Estimated by a model fitted to DFT

Q: What does surrogate HSE06 give for the nearest-neighbour pair of Ca on the Hf sublattice and the C_i defect in monoclinic HfO2 (remark: shallow levels aren't counted)?
A: The +2/-1 thermodynamic level (from VBM) is 3.37 eV.

Task: estimate the ML-predicted HSE06 result for the nearest-neighbour configuration of one As atom in place of a host O atom and the Hf-on-Al substitution in alpha-Al2O3 (R-3c) (remark: shallow levels aren't counted).
Answer: transition level above valence band (0/-1) 7.2 eV

Q: What does ML-estimated HSE06 give for Ga on As's site next to Mg on Ga's site in zinc-blende GaAs (F-43m) (remark: shallow levels aren't counted)?
A: The transition level above valence band (-1/-2) is 1.11 eV.

Task: estimate the ML-predicted HSE06 result for Sc substituting for Ga next to substitutional Re on the Ga site in alpha-GaN (remark: shallow levels aren't counted).
Answer: energy of the +1/0 transition above the valence band top 2.5 eV

Task: estimate the ML-predicted HSE06 result for one Cl atom in place of a host N atom in the first coordination shell of one Sr atom in place of a host Al atom in wurtzite AlN (remark: shallow levels aren't counted).
Answer: ε(+1/0) referenced to the valence band edge 5.21 eV

Q: What does estimated HSE06 give for the Ge_Si-In_Si complex in 4H-SiC (remark: shallow levels aren't counted)?
A: The transition level for 0/-1 relative to the VBM is 0.38 eV.

Q: What does ML-HSE06 give for Zr in place of one B atom next to a Co atom at an interstitial site in bulk hexagonal BN (remark: shallow levels aren't counted)?
A: The +2/+1 thermodynamic level (from VBM) is 2.23 eV.

Task: estimate the estimated HSE result for Bi on Si's site next to interstitial vanadium (V, which isn't a vacancy) in diamond cubic Si (Fd-3m) (remark: shallow levels aren't counted).
Answer: donor level (0/+) above Ev 0.81 eV

Task: estimate the estimated HSE06 result for substitutional germanium on the silicon sublattice next to an extra, interstitial copper atom in α-quartz SiO2 (remark: shallow levels aren't counted).
Answer: transition level for +2/+1 relative to the VBM 1.32 eV

Q: What does ML-estimated HSE06 give for a complex of the Na interstitial and C substituting for Ge at nearest-neighbour separation in SiGe, ordered as zinc blende (the real alloy is random) (remark: shallow levels aren't counted)?
A: The thermodynamic charge transition level (+1/-1) from the valence band is 0.99 eV.

Q: What does ML-HSE06 give for Cu substituting for In adjacent to Si occupying one O site in bixbyite In2O3 (Ia-3) (remark: shallow levels aren't counted)?
A: The +2/0 charge-state transition energy above the VBM is 2.45 eV.

Q: What does ML-estimated HSE06 give for the first-neighbour pair formed by the Ti-on-Zr substitution and a single Mn interstitial in monoclinic ZrO2 (P21/c) (remark: shallow levels aren't counted)?
A: The +4/+3 charge-state transition energy above the VBM is 1.18 eV.